Machine-learning estimates, not calculations

{"compound": "cubic ScSe(100)/cubic FeRh(110) interface", "method": "ML-predicted r2SCAN+rVV10", "W_sep [J/m^2]": 1.77}
{"compound": "hexagonal LaCu2(10-11)/hexagonal ScB2(0001) interface", "method": "ML-predicted r2SCAN+rVV10", "W_sep [J/m^2]": 4.36}
{"compound": "Pd(111) on rutile-structured ZnF2(100)", "method": "ML-predicted r2SCAN+rVV10", "remark": "this method has passed no lab check, and failed one on pairs that react", "W_sep [J/m^2]": 0.57}
{"compound": "tetragonal CoSn2(110)/tetragonal TiAl3(001) interface", "method": "ML-predicted r2SCAN+rVV10", "W_sep [J/m^2]": 2.46}
{"compound": "La(001) on Ta-ended Ta2B(001) (CuAl2 structure)", "method": "ML-predicted r2SCAN+rVV10", "remark": "this method has passed no lab check, and failed one on pairs that react", "W_sep [J/m^2]": 2.46}
{"compound": "cubic Th(100)/orthorhombic BaTiO3(100) interface", "method": "ML-predicted r2SCAN+rVV10", "remark": "this method failed a lab check: work of separation", "W_sep [J/m^2]": 2.21}
{"compound": "hexagonal Mg(10-11)/cubic TiTc(100) interface", "method": "ML-predicted r2SCAN+rVV10", "W_sep [J/m^2]": 3.14}
{"compound": "hexagonal Hf5Si3(10-10)/cubic BeTe(100) interface", "method": "ML-predicted r2SCAN+rVV10", "remark": "this method failed a lab check: work of separation", "W_sep [J/m^2]": 2.31}
{"compound": "cubic Nb3Au(100)/cubic HoMg(110) interface", "method": "ML-predicted r2SCAN+rVV10", "W_sep [J/m^2]": 3.02}
{"compound": "cubic HoTe(100)/hexagonal Cd(0001) interface", "method": "ML-predicted r2SCAN+rVV10", "W_sep [J/m^2]": 0.92}
{"compound": "K(110) on cubic perovskite-structured SrMoO3(110)", "method": "ML-predicted r2SCAN+rVV10", "remark": "this method has passed no lab check, and failed one on pairs that react", "W_sep [J/m^2]": 0.64}
{"compound": "cubic HfRu(100)/cubic SiC2N4(111) interface", "method": "ML-predicted r2SCAN+rVV10", "remark": "this method failed a lab check: work of separation", "W_sep [J/m^2]": 2.16}
{"compound": "cubic InP(110)/cubic AlAs(110) interface", "method": "ML-predicted r2SCAN+rVV10", "W_sep [J/m^2]": 1.91}
{"compound": "P63/mmc La(0001) on P63/mcm Zr5Si3(10-11)", "method": "ML-predicted r2SCAN+rVV10", "W_sep [J/m^2]": 2.59}
{"compound": "Y(0001) on B-terminated aluminium diboride-structured MgB2(10−14)", "method": "ML-predicted r2SCAN+rVV10", "remark": "this method has passed no lab check, and failed one on pairs that react", "W_sep [J/m^2]": 2.87}
{"compound": "cubic CoSi2(110)/rhombohedral NaTmS2(0001) interface", "method": "ML-predicted r2SCAN+rVV10", "remark": "this method failed a lab check: work of separation", "W_sep [J/m^2]": 0.4}
{"compound": "tetragonal Mo2B(101)/tetragonal SrGa4(103) interface", "method": "ML-predicted r2SCAN+rVV10", "W_sep [J/m^2]": 3.01}
{"compound": "hexagonal Tc(10-11)/cubic TiN(100) interface", "method": "ML-predicted r2SCAN+rVV10", "W_sep [J/m^2]": 3.03}
{"compound": "hexagonal Ti3AlC2(0001)/orthorhombic SiS2(010) interface", "method": "ML-predicted r2SCAN+rVV10", "remark": "this method failed a lab check: work of separation", "W_sep [J/m^2]": 2.78}
{"compound": "Pmmn Cu3Al(021) on Pnnm RuP2(010)", "method": "ML-predicted r2SCAN+rVV10", "remark": "this method failed a lab check: work of separation", "W_sep [J/m^2]": 2.43}
{"compound": "hexagonal Zr(0001)/cubic AcH2(111) interface", "method": "ML-predicted r2SCAN+rVV10", "W_sep [J/m^2]": 2.06}
{"compound": "cubic Ti3AlN(110)/monoclinic Gd3BiO3(100) interface", "method": "ML-predicted r2SCAN+rVV10", "remark": "this method failed a lab check: work of separation", "W_sep [J/m^2]": 2.86}
{"compound": "cubic MgAg(100)/orthorhombic PbZrO3(001) interface", "method": "ML-predicted r2SCAN+rVV10", "remark": "this method failed a lab check: work of separation", "W_sep [J/m^2]": 1.13}
{"compound": "cubic Ni(111)/cubic Cu2O(110) interface", "method": "ML-predicted r2SCAN+rVV10", "remark": "this method failed a lab check: work of separation", "W_sep [J/m^2]": 2.31}
{"compound": "cubic Yb(110)/cubic LaPt2(110) interface", "method": "ML-predicted r2SCAN+rVV10", "W_sep [J/m^2]": 2.57}
{"compound": "trigonal Nd2O2Se(0001)/tetragonal Bi2O2Se(112) interface", "method": "ML-predicted r2SCAN+rVV10", "W_sep [J/m^2]": 0.76}
{"compound": "Al3Sc(111) on FeSi-structured CoSi(110)", "method": "ML-predicted r2SCAN+rVV10", "remark": "this method has passed no lab check, and failed one on pairs that react", "W_sep [J/m^2]": 2.62}
{"compound": "Pm-3m MgPd(110) on P-3m1 Ta2C(01-11)", "method": "ML-predicted r2SCAN+rVV10", "W_sep [J/m^2]": 2.64}
{"compound": "cubic Pd(111)/tetragonal SnO2(110) interface", "method": "ML-predicted r2SCAN+rVV10", "remark": "this method failed a lab check: work of separation", "W_sep [J/m^2]": 1.62}
{"compound": "cubic HoTl(110)/cubic ThNiSn(110) interface", "method": "ML-predicted r2SCAN+rVV10", "remark": "this method failed a lab check: work of separation", "W_sep [J/m^2]": 2.2}
{"compound": "cubic NdMg2(111)/rhombohedral ZnTiO3(0001) interface", "method": "ML-predicted r2SCAN+rVV10", "remark": "this method failed a lab check: work of separation", "W_sep [J/m^2]": 2.27}
{"compound": "cubic CdS(110)/tetragonal MgH2(101) interface", "method": "ML-predicted r2SCAN+rVV10", "W_sep [J/m^2]": 0.72}